Learned estimates of DFT results for known or invented materials (not calculations)

We ran ML-HSE06 on Ga2MnTeSe6 in C2/c, no. 15 and found that its predicted least direct gap with spin-orbit coupling is 0.7 eV.